These calculated values have been blurred a little, so none is exact

* ordered Hf0.5Zr0.5O2 (No. 7), substitutional lanthanum on the zirconium site adjacent to substitutional silicon on the hafnium site, an ordered alloy: approximate hybrid DFT (HSE06) binding energy (positive if they attract) (La_Zr(-1) + Si_Hf(+1) → La_Zr–Si_Hf(0)) 0.37 eV
* monoclinic HfO2 (No. 14), substitutional yttrium on the hafnium site adjacent to a missing oxygen atom: approximate hybrid DFT (HSE06) binding energy (positive if they attract) (Y_Hf(-1) + v_O(0) → Y_Hf–v_O(-1)) -0.19 eV
* wurtzite GaN, substitutional iron on the gallium site adjacent to substitutional oxygen on the nitrogen site: approximate hybrid DFT (HSE06) binding energy (positive if they attract) (Fe_Ga(0) + O_N(+1) → Fe_Ga–O_N(+1)) 0.38 eV
* 4H-SiC (P63mc), Cl on C's site next to Ga on Si's site: approximate hybrid DFT (HSE06) binding energy (positive if they attract) (Cl_C(-1) + Ga_Si(-1) → Cl_C–Ga_Si(-2)) 0.37 eV
* Si-I, substitutional aluminum impurity adjacent to a substitutional nitrogen impurity: approximate hybrid DFT (HSE06) binding energy (positive if they attract) (Al_Si(-1) + N_Si(+1) → Al_Si–N_Si(0)) 0.92 eV